Estimated by a model fitted to DFT

monoclinic hafnia, Mn_Hf-Al_Hf associate by ML-HSE06 (remark: shallow levels aren't counted) -> transition level below conduction band (-2/-3) 2.58 eV